Every entry in this file is a machine-learned estimate of what the listed functional would return, not a calculated or measured result. Some random noise has been added.

When the F_Se–Pd_i center in ZnSe (zinc monoselenide) is treated with ML-predicted HSE06, the pair binding energy (neutral defects, positive means attraction) is 1.6 eV.
Estimated binding energy for neutral pair from neutral constituents (positive means attraction) for bismuth on the nitrogen site complexed with a boron vacancy in h-BN (P6_3/mmc, No. 194) (ML-predicted HSE06): 8.0 eV.
Entry for interstitial Pd next to interstitial Ru in wurtzite ZnO (P63mc): ML-predicted HSE06 association energy (energy released on pairing) for neutral defects = 1.7 eV.
Result for a defect pair of Na substituting for Ga and Y substituting for In (NaGa–YIn) in CuAu-I ordered In0.5Ga0.5As (P-4m2, tetragonal, an ordered alloy), ML-predicted HSE06 level, E_b (energy released on pairing) for neutral pair from neutral constituents: about 0.4 eV.
